Q: What does ML-r2SCAN meta-GGA give for ScMgIn2 [Cmcm]?
A: The heat of formation is -0.3 eV per atom.

Q: What does ML-r2SCAN meta-GGA give for La4SbRu2Rh [P-3m1]?
A: The bulk elastic modulus is 71 GPa.

Q: What does ML-HSE06 hybrid DFT give for F substituting for O in Sr5Ta2VBiO14 [Cmcm] (remark: further charges may be stable)?
A: The transition level ε(+/0) measured from the VBM is 2.3 eV.

Task: estimate the ML-r2SCAN meta-GGA result for SrBe3Zn2P8 [C2/c].
Answer: static dielectric constant ε0 14